Output of a DFT surrogate for possibly hypothetical materials.

Y0.5Bi0.5Sc0.75Lu0.25O3/LaSc0.25In0.75O3 heterostructure, (001) orientation, at the in-plane lattice constant of BaSnO3
functional: an ML model of a dielectric-dependent hybrid + SOC
remark: this method failed a lab check
ΔEv (Y0.5Bi0.5Sc0.75Lu0.25O3 relative to LaSc0.25In0.75O3): 0.69 eV

β-Al1.5In0.5O3/β-AlIn0.5Ga0.5O3 heterostructure, (010) orientation, at the in-plane lattice constant of β-Al1.25In0.5Ga0.25O3
functional: an ML model of a dielectric-dependent hybrid + SOC
remark: this method failed a lab check
ΔEv (β-Al1.5In0.5O3 relative to β-AlIn0.5Ga0.5O3): -0.18 eV

β-Al1.25In0.5Ga0.25O3/β-Al1.5In0.25Ga0.25O3 on β-Al0.75Ga1.25O3(010)
functional: an ML model of a dielectric-dependent hybrid + SOC
remark: this method failed a lab check
ΔEv (β-Al1.25In0.5Ga0.25O3 relative to β-Al1.5In0.25Ga0.25O3): 0.09 eV

β-Al1.5Ga0.5O3/β-Ga2O3 heterostructure, (001) orientation, at the in-plane lattice constant of β-Ga2O3
functional: an ML model of a dielectric-dependent hybrid + SOC
remark: this method failed a lab check
ΔEv (β-Al1.5Ga0.5O3 relative to β-Ga2O3): -0.26 eV